# Predictions of a model fitted to DFT for real and hypothetical materials (not simulated directly)

At the ML model of the study of a defect (r2SCAN, against HSE06's band edges, with one trapped carrier's self-interaction removed) level, Al replacing Ti in Zn₂Ti₃O₈ (P4₃32) (remark: further charges may be stable) shows a formation energy of the defect with the Fermi level at mid-gap, under growth conditions that favour it of 0.75 eV.
At the ML-r2SCAN+rVV10 level, cubic SrO(100) grown on cubic BaSe(100) (remark: this method failed a lab check) shows an interface separation energy of 0.46 J/m2.
According to ML-HSEsol, RbTa₂PSe₁₀ (Pmn2₁) has a static dielectric constant of 10.2.
At the ML-HSE06 level, a La₂InN₃(010) slab (C2/c) (from the bulk band edges) shows an IP of 3.07 eV.